Estimates, from a fitted model

# ML-estimated E_g^dir [eV]; ML-estimated thermal conductivity [W m⁻¹ K⁻¹]; ML-estimated θ_D [K]; ML-estimated bulk modulus [GPa]; ML-estimated ΔH_f [eV/at.]
K3AsS3: 3.43 1.12 210 17.6 -1.12
Cd0.97Mg0.03S: 2.63 8.5 216 61 -0.80
Si0.046Ge0.945In0.0087Tl0.0003: 0.88 10.4 352 72 0.00
Fe2Ge3O3: 1.04 5.7 395 101 -1.09
K3Pr2Au3O9 (P21/c): 2.97 2.08 270 69 -1.72
Zr0.6H0.4N0.8: 2.31 6.6 556 171 -1.36
Cd(InC)2: 1.30 9.9 319 102 0.54
AgEr2I7: 3.25 0.433 114 16.1 -1.29
Cd0.79Mg0.21O: 2.64 5.5 391 148 -1.69
CrO4Ru: 0.36 10.5 593 225 -1.60
CaSb: 1.48 2.09 248 42.0 -1.03
ZrNH: 2.68 9.3 587 156 -1.28
LaMg4As12: 1.05 1.56 283 51 -0.49
H18Cu2C3I9N3: 1.75 1.25 163 12.0 -0.29
Si0.026Ge0.966Sb0.0006Sn0.0074: 0.86 11.5 358 72 -0.01
LiAg9Te5: 0.65 0.229 144 50 -0.22
GeS0.24Se0.76: 1.29 1.40 229 37.3 -0.30
Cu0.69Ag0.31In5S8: 1.69 2.60 253 66 -0.69
Tb2Cl3N: 4.14 1.60 240 51 -2.42
Sr3WN4: 3.09 2.85 294 72 -1.09
Tm3AlS6 (P21/m): 3.06 1.76 289 77 -2.09
ScAgS2: 2.65 1.37 264 69 -1.43
ErGeTe3 (R-3): 1.23 1.24 169 31.3 -0.81
Co(SiSb)3: 0.78 4.70 357 83 -0.11